README: all listed values are machine-learned estimates of what the stated method would give and should not be cited as calculations or measurements. Some random noise has been added.

Question: For the Te_Si substitutional defect sitting between the Y<sub>0.6</sub>B<sub>0.4</sub>O<sub>1.5</sub> film and the Si(100) surface (remark: an idealized interface; a learned potential made the glass), what is the interfacial dopant segregation energy in estimated r2SCAN? Answer: -0.5 eV.
For S_i–Sb_C in diamond (carbon), estimated HSE06 gives the pairing energy (> 0 is attractive) for neutral defects as 4.96 eV.
For rhenium substituting for germanium complexed with fluorine substituting for germanium (ReGe–FGe) in zinc-blende Si₀.₅Ge₀.₅ (F4̄3m, no. 216, ordered alloy structure), the estimated HSE06 E_bind for neutral defects (positive if bound) is 1.46 eV.
The entry for the Al-Zn pair (Alᵢ–Zn_Si) in zinc-blende SiGe (an ordered alloy) records the estimated HSE06 E_bind (positive = bound) for neutral pair from neutral constituents as 2.31 eV.
Estimated HSE06 incremental binding energy (separate cluster and interstitial minus the combined complex, all neutral) for the defect in α-germanium made by adding the O_i defect to a complex of one vacancy and one Be on adjoining lattice sites: 1.9 eV.
Question: For a Nb–vacancy defect pair (Nb_i–V_N) in β-Si3N4 (#176), what is the binding energy (positive if they attract) (between neutral defects) in estimated HSE06? Answer: about 3.63 eV.
Checked the estimated HSE06 binding energy (energy released when two neutral defects form a neutral pair) for an adsorbed iron atom directly beside a single ruthenium adatom in single-layer WSe<sub>2</sub> and got about 2.8 eV.
In this work, the pair binding energy (neutral pair from neutral constituents, positive = bound) for the Sn–vacancy complex (SnZr–VZr) in monoclinic ZrO$_2$ (P2$_1$/c) at the estimated HSE06 level is -0.28 eV.
For one titanium atom in an interstitial position at the Si(111) face beneath a layer of Ni<sub>3</sub>Ge (Cu3Au type) (remark: an idealized interface), estimated r2SCAN gives the bulk-to-interface segregation energy as -1.3 eV.
The estimated r2SCAN segregation energy (minimum dopant energy over interface sites minus its energy within the semiconductor) for the molybdenum interstitial at the interface that Si(100) forms with HfGe<sub>2</sub> (C49) (remark: an idealized interface) is about -1.48 eV.
For the pair binding energy (positive if bound) for neutral pair from neutral constituents of a germanium-on-silicon substitution complexed with a titanium interstitial defect in 3C-SiC, estimated HSE06 yields about 0.92 eV.
For an interface between Zr<sub>0.7</sub>La<sub>0.3</sub>O<sub>1.85</sub> and Si(100) containing one silver atom in an interstitial position (remark: an idealized interface; a learned potential made the glass), the estimated r2SCAN segregation energy per atom (most stable interface position minus a position inside the semiconductor) is about -1.0 eV.
For a film of W(110) on HfN(110) with an amount of chlorine equivalent to 0.67 ML at the interface (remark: not checked against measurements), we find the estimated r2SCAN relaxed adhesion energy (work per area to split the interface, minimized over which surface keeps the impurity) to be about 1.0 J m-2.
For a vacancy of Si next to interstitial Li in beta-Si3N4 (P63/m), estimated HSE06 gives the pairing energy (neutral defects, energy released on pairing) as 5.8 eV.
The estimated HSE06 prediction for the association energy for neutral pair from neutral constituents (energy released on pairing) of the C_i-Zr_i complex in O4SiZr (I41/amd) is 4.36 eV.
Estimated binding energy (positive if they attract) (between neutral defects) for the tin-tin pair (Sn<sub>W</sub>–Sn<sub>W</sub>) in 2H-WSe<sub>2</sub> (estimated HSE06): 0.48 eV.
Note that the estimated HSE06 E<sub>b</sub> for neutral pair from neutral constituents (> 0 is attractive) for the Mo<sub>i</sub>–As<sub>O</sub> pair in rhombohedral perovskite lanthanum aluminium oxide is 4.62 eV.
For a system consisting of the S_i defect attached to the vacancy-dopant cluster Bi4V in diamond cubic silicon (Fd-3m, no. 227) (remark: all defects neutral), the estimated HSE06 interstitial trapping energy is 0.1 eV.
